Surrogate-model predictions

According to surrogate HSE06, one B atom in place of a host Al atom adjacent to one Co atom in an interstitial position in w-AlN (remark: shallow levels aren't counted) has a position of the +1/0 level above the VBM of 4.41 eV.
According to surrogate HSE06, the Se-on-O substitution next to Mo at a site normally held by Hf in monoclinic HfO2 (remark: shallow levels aren't counted) has a transition level for -3/-4 relative to the VBM of 5.67 eV.
According to ML-estimated HSE06, Ti in place of one Hf atom beside Ta replacing a Hf atom in Hf0.5Zr0.5O2 in hafnia's polar orthorhombic form, with Hf and Zr in alternate (001) planes (remark: shallow levels aren't counted) has a E(0/-1) − E_VBM of 4.78 eV.
At the ML-predicted HSE06 level, a single Cu interstitial next to O at an interstitial site in alpha-Al2O3 (space group R-3c) (remark: shallow levels aren't counted) shows a E(-1/-3) − E_VBM of 7.84 eV.